{"formula": "B₄BeN₄O", "sg": "R3m", "case": "boron-site magnesium", "xc": "an ML model of the study of a defect (r2SCAN, against HSE06's band edges)", "remark": "further charges may be stable", "defect's formation energy in mid-gap, under the growth that favours it [eV]": 1.91}
{"formula": "Al₃FeLa₆Pt₁₉", "sg": "R3̄m", "xc": "ML-DFT (r2SCAN)", "formation energy [eV per atom]": -1.06}